Approximate values: calculated results with some random noise added.

Question: For Sn on Ge's site next to interstitial F in diamond-cubic Ge (Fd-3m), what is the transition level ε(1+/1-) measured from the VBM in approximate r2SCAN meta-GGA? Answer: about 0.05 eV.
Estimated transition level ε(2-/3-) measured from the VBM for P on N's site next to a vacancy of Ga in wurtzite GaN (P63mc) (remark: P_N–v_Ga can rearrange into a lower defect) (approximate r2SCAN meta-GGA): about 2.64 eV.
Approximate r2SCAN+rVV10 with HSE06 band edges predicts the hole injection barrier for ZnGeAs2(110) with a Pd2B(010) overlayer (remark: this method failed a lab check: a barrier's change between two metals on one substrate) to be about 0.4 eV.
Based on approximate HSE06 hybrid DFT, the segregation energy relative to bulk silicon for Be in place of Ge or Si at the interface of Si0.75Ge0.25 on Si(110) (1.19×10¹⁴ per cm²) (remark: the alloy is an ordered stand-in) is estimated at -0.29 eV.
Our approximate r2SCAN with HSE06 band edges estimate of the hole injection barrier for the Si(110)–LaZn interface (remark: this method failed its lab check) is about 0.76 eV.
In the approximate r2SCAN meta-GGA description of Pt in the Ir matrix (T = 450 K), the ΔG_seg (bulk → GB) is about -0.24 eV.
When Pt migration by the vacancy mechanism in Rh (Fm-3m, fcc, on Rh's site, paired with a vacancy of Rh) is treated with approximate r2SCAN meta-GGA, the highest saddle-point energy for solute jumps is about 2.01 eV.
The value we adopt for the approximate r2SCAN meta-GGA energy change on moving the impurity from the main interface site to a substitutional site in the first germanium atomic layer of bismuth replacing germanium or silicon at the interface between the Ge layer and the Si0.25Ge0.75(001) substrate (1.59×10¹⁴ per cm²) (remark: the alloy is an ordered stand-in) is about 0.0 eV.
When the amorphous Ti0.33(Si,Ge)0.67 contact to Si0.5Ge0.5 with Si replaced by B at film site 6 (sample 2, neighbouring atoms 6 Ti, 1 Ge and 1 Si) is treated with approximate r2SCAN (VASP, relaxed), the energy of segregation from the bulk is 0.38 eV.
Turning to an atom of phosphorus inserted among 1 Ni and 6 Si neighbours in a void of the amorphous Ni0.50Si0.50 contact film on Si (sample no. 3, site no. 2), the approximate HSE06 + spin-orbit coupling energy of segregation from the bulk amounts to about -0.4 eV.
At the approximate HSE06 hybrid DFT level, the transition level ε(3+/1+) measured down from the CBM for H in an interstitial position adjacent to an O-site vacancy in cubic Sc2O3 (No. 206) (remark: the atom fills the vacancy) is 3.42 eV.
The binding energy Eb (neutral defects, positive = bound) obtained with approximate HSE06 hybrid DFT for H in an interstitial position adjacent to a S-site vacancy in zinc blende ZnS (No. 216) is 1.79 eV.
The segregation energy relative to bulk silicon that approximate r2SCAN meta-GGA assigns to Be replacing Ge or Si at the interface between Si0.5Ge0.5 and the Si(111) substrate (0.65×10¹⁴ per cm²) (remark: the alloy is an ordered stand-in) is about -0.61 eV.
The barrier to migration along the (0 0 1) plane for Co migration by the interstitial mechanism in Al2O3 (R-3c, corundum, charge +1, unpaired electrons: 2), according to approximate HSE06 hybrid DFT, is 2.4 eV.
Approximate r2SCAN meta-GGA puts the bulk-to-interface segregation energy ΔE_seg (In0.25Ga0.75N bulk reference) for Se in place of N at the interface of In0.25Ga0.75N on GaN(0001) (0.95×10¹⁴ per cm²) at -0.17 eV.
